Estimated by a model fitted to DFT

estimated r2SCAN+rVV10 gives Pd(001) on a BN(0001) (layered boron nitride type) substrate (remark: this method failed its lab check) a reversible work per unit area to separate the interface into two free surfaces of 0.6 J/m^2.
estimated r2SCAN+rVV10 gives orthorhombic CaSnO3(010) on top of rhombohedral CuAlO2(01-12) a work per unit area to separate the interface into two free surfaces of 1.71 J/m^2.
estimated r2SCAN+rVV10 gives orthorhombic perovskite BaTiO3(100) on top of Cs2Se3(010) a work per unit area to separate the interface into two free surfaces of 0.63 J/m^2.
estimated r2SCAN+rVV10 predicts that Ti2AlN(0001) on top of Ti6O(0001) has a work per unit area to separate the interface into two free surfaces of 4.88 J/m^2.
estimated r2SCAN+rVV10 gives MnPt(001) on top of BiCuS2(001) (remark: this method failed a lab check: work of separation) a work per unit area to separate the interface into two free surfaces of 2.31 J/m^2.
estimated r2SCAN+rVV10 predicts that InPO4(011) on top of trigonal La2O3(01-11) has a work per unit area to separate the interface into two free surfaces of 1.24 J/m^2.
estimated r2SCAN+rVV10 gives LaTe(100) on top of NbRh3(111) a work per unit area to separate the interface into two free surfaces of 2.61 J/m^2.
estimated r2SCAN+rVV10 gives tetragonal MoO2(101) on top of VIr3(110) a work per unit area to separate the interface into two free surfaces of 3.29 J/m^2.
estimated r2SCAN+rVV10 predicts that Fm-3m Pb(100) on R-3m Sb(01-15) has a work per unit area to separate the interface into two free surfaces of 0.6 J/m^2.
estimated r2SCAN+rVV10 predicts that HfSi(110) on top of V2AlC(0001) has a work per unit area to separate the interface into two free surfaces of 3.92 J/m^2.
estimated r2SCAN+rVV10 predicts that YPt2(111) on top of BiOCl(001) (remark: this method failed a lab check: work of separation) has a work per unit area to separate the interface into two free surfaces of 1.13 J/m^2.
estimated r2SCAN+rVV10 gives MgGeAs2(001) on top of Ba4As2O(001) a work per unit area to separate the interface into two free surfaces of 1.12 J/m^2.
estimated r2SCAN+rVV10 gives YCu5(10-10) on top of Co2B(110) a work per unit area to separate the interface into two free surfaces of 3.73 J/m^2.
estimated r2SCAN+rVV10 predicts that Au(110) on top of Ta4AlC3(0001) has a work per unit area to separate the interface into two free surfaces of 3.71 J/m^2.
estimated r2SCAN+rVV10 gives Mo3B2(100) on top of PbSe(100) (remark: this method failed a lab check: work of separation) a work per unit area to separate the interface into two free surfaces of 2.67 J/m^2.
estimated r2SCAN+rVV10 predicts that Pm-3n Mo3Ga(100) on Pm-3n Nb3Ge(100) has a work per unit area to separate the interface into two free surfaces of 4.97 J/m^2.